# Predictions of a model fitted to DFT for known or invented materials (not calculations)

With ML-DFT-r2SCAN, we obtain for Y6Pd2Ga [Immm] a bulk modulus of 61 GPa.